## ZrCoTePdS2 [Cm]
ML-r²SCAN results
energy of formation: -0.87 eV/atom

## Hf3Pd3Sc4 (100) surface [I-43d]
an ML model of the study of adsorption in HSE06 (starting from r²SCAN's structures) results
adsorption energy of C by HSE06: 0.45 eV

## In0.1875Al0.125Ga0.6875As0.75P0.25/Al0.875Ga0.125As0.4375P0.5625, strained to GaAs (001)
ML-HSE06 + spin-orbit coupling results
remark: this method failed a lab check
hole barrier from the first layer into the second: 0.55 eV

## CuPd2I3Cl3 [P1]
ML-r²SCAN results
energy of formation: -0.47 eV/atom